La₄PtSn₂ (space group C2/m, no. 12) by ML-r²SCAN => first (lowest) plasmon energy 11.9 eV
CoAuSn₄ (space group P4/mmm, no. 123) by ML-r²SCAN => first (lowest) plasmon energy 13.9 eV
ZnMo₆S₈ (space group R3̄, no. 148) by ML-r²SCAN => first (lowest) plasmon energy 22.3 eV
La₂Cu₃ZnGa₄ (space group P4̄m2, no. 115) by ML-r²SCAN => first (lowest) plasmon energy 13.4 eV
Pd₁₂InSb₃ (space group P4/mmm, no. 123) by ML-r²SCAN => first (lowest) plasmon energy 16.1 eV
ScAl3In5CoPd2 (space group P4mm) by ML-r²SCAN => first (lowest) plasmon energy 13.2 eV
Hf₄C₂SbS (space group P6̄m2, no. 187) by ML-r²SCAN => first (lowest) plasmon energy 20.3 eV
Y₈Ir₃Te₄Se (space group R3̄m, no. 166) by ML-r2SCAN+rVV10 => first (lowest) plasmon energy 14.4 eV
La₈SnTe₄S₃ (space group R3̄m, no. 166) by ML-r2SCAN+rVV10 => first (lowest) plasmon energy 12.4 eV
Fe₂Zr₃Mg (space group P4/mmm, no. 123) by ML-r²SCAN => first (lowest) plasmon energy 15.2 eV
Sr₃Y₁₁In₁₂Ag₈Ir₆ (space group R3̄m, no. 166) by ML-r²SCAN => first (lowest) plasmon energy 12.2 eV
LaCoSn₂ (space group P2₁/m, no. 11) by ML-r²SCAN => first (lowest) plasmon energy 13.4 eV
CaRuRhB₂ (space group I4̄m2, no. 119) by ML-r²SCAN => first (lowest) plasmon energy 13.6 eV
RhMgCuIn (space group F-43m) by ML-r²SCAN => first (lowest) plasmon energy 12.8 eV
ScTi₃Ga₆Si₈ (space group C2/c, no. 15) by ML-r²SCAN => first (lowest) plasmon energy 17.3 eV
ZrGa5 (space group I4/mmm) by ML-r²SCAN => first (lowest) plasmon energy 14.8 eV
Mg₃Rh₃Zn₂Cu (space group P6̄2m, no. 189) by ML-r²SCAN => first (lowest) plasmon energy 13.2 eV
RhAu₃Sb₂ (space group C2/m, no. 12) by ML-r²SCAN => first (lowest) plasmon energy 13.1 eV
Pd₂Al₃ (space group P3̄m1, no. 164) by ML-r²SCAN => first (lowest) plasmon energy 17.1 eV
BaSc₂Sn₃ (space group C2/m, no. 12) by ML-r²SCAN => first (lowest) plasmon energy 12.4 eV
UCoC2 (space group P4/nmm) by ML-r²SCAN => first (lowest) plasmon energy 18.1 eV
CuMoAsN (space group C2, no. 5) by ML-r²SCAN => first (lowest) plasmon energy 18.4 eV
ZrCr4Mo5 (space group P4/mmm) by ML-r²SCAN => first (lowest) plasmon energy 11.1 eV
BaHfNi₃Ge₂ (space group Cm, no. 8) by ML-r²SCAN => first (lowest) plasmon energy 13.4 eV
TiV₂Te₃ (space group P6₃22, no. 182) by ML-r²SCAN => first (lowest) plasmon energy 18.4 eV
YNi₂Mg₂ (space group I4/mmm, no. 139) by ML-r²SCAN => first (lowest) plasmon energy 11.9 eV
MoNi₁₅Zn₄ (space group P4mm, no. 99) by ML-r²SCAN => first (lowest) plasmon energy 12.1 eV
MoTa₂Nb₃ (space group C2/m, no. 12) by ML-r²SCAN => first (lowest) plasmon energy 12.6 eV
BaMgPd₂In₄ (space group Amm2, no. 38) by ML-r²SCAN => first (lowest) plasmon energy 10.9 eV
YCo₆Ge (space group P4/mmm, no. 123) by ML-r²SCAN => first (lowest) plasmon energy 15.7 eV
PdZrTe (space group P4/nmm, no. 129) by ML-r²SCAN => first (lowest) plasmon energy 16.2 eV
MnVFeMo₃ (space group Imma, no. 74) by ML-r²SCAN => first (lowest) plasmon energy 11.2 eV